Machine-learning estimates, not calculations

With ML-estimated r²SCAN+rVV10, we obtain for YH₂(111) [Fm3̄m] on Sc₂C(0001) [P3̄m1] a work of separation (WoS) of 1.64 J m⁻².
Calculations on PaAs(100) [Fm3̄m] on HoTe(100) [Fm3̄m] with ML-estimated r²SCAN+rVV10 yield a work of separation (WoS) of 1.14 J m⁻².
Calculations on Ti₈C₅(011̄2) [R3̄m] on PbBrF(001) [P4/nmm] with ML-estimated r²SCAN+rVV10 (remark: this method failed a lab check: work of separation) yield a work of separation (WoS) of 0.79 J m⁻².
With ML-estimated r²SCAN+rVV10, we obtain for Mo₂B(001) [I4/mcm] on PdGa(100) [P2₁3] a work of separation (WoS) of 3.65 J m⁻².
Calculations on Pmmn CuTe(001) on Fddd RuGa2(001) with ML-estimated r²SCAN+rVV10 (remark: this method failed a lab check: work of separation) yield a work of separation (WoS) of 1.05 J m⁻².
Calculations on AuZn(111) [Pm3̄m] on Nb₅B₆(010) [Cmmm] with ML-estimated r²SCAN+rVV10 yield a work of separation (WoS) of 3.58 J m⁻².
Calculations on NbN(100) [Fm3̄m] on Ni₃Sn₄(001) [C2/m] with ML-estimated r²SCAN+rVV10 yield a work of separation (WoS) of 1.69 J m⁻².
With ML-estimated r²SCAN+rVV10, we obtain for Fm-3m Cs2SnCl6(100) on I41/a CaZnF4(001) a work of separation (WoS) of 0.23 J m⁻².
Calculations on PdAs₂(110) [Pa3̄] on BaZrO₃(100) [Pm3̄m] with ML-estimated r²SCAN+rVV10 (remark: this method failed a lab check: work of separation) yield a work of separation (WoS) of 0.74 J m⁻².
Calculations on the interface between Ce(111) and spinel-structured MgGa₂O₄(001) with ML-estimated r²SCAN+rVV10 (remark: this method failed a lab check: a work of adhesion's change between two substrates) yield an interfacial cleavage energy of 1.56 J m⁻².
Calculations on Fd-3m YIr2(110) on P-3m1 Cs2PtC2(10-10) with ML-estimated r²SCAN+rVV10 (remark: this method failed a lab check: work of separation) yield a work of separation (WoS) of 0.92 J m⁻².
With ML-estimated r²SCAN+rVV10, we obtain for Zr₃AlN(010) [Cmcm] on LaNi₂(111) [Fd3̄m] a work of separation (WoS) of 3 J m⁻².
Calculations on Pm-3m CoAl(100) on Pm-3m YZn(100) with ML-estimated r²SCAN+rVV10 yield a work of separation (WoS) of 4.34 J m⁻².
With ML-estimated r²SCAN+rVV10, we obtain for P63/mmc AlTi4N3(0001) on C2/m CoGe(001) a work of separation (WoS) of 4.57 J m⁻².
With ML-estimated r²SCAN+rVV10, we obtain for YPd₃(110) [Pm3̄m] on Ir₃Si(001) [I4/mcm] a work of separation (WoS) of 3.79 J m⁻².
Calculations on Li(100) [Im3̄m] on BaCu₄S₃(021) [Cmcm] with ML-estimated r²SCAN+rVV10 (remark: this method failed a lab check: work of separation) yield a work of separation (WoS) of 1.6 J m⁻².